ML-r²SCAN gives monoclinic Zr4Ir2Rh5 [P2/m] an energy of formation of -0.83 eV per atom.